{"compound": "bilayer NbCrSe5", "method": "ML-r²SCAN+rVV10", "remark": "this method failed a lab check", "interlayer separation energy [J m-2]": 0.411}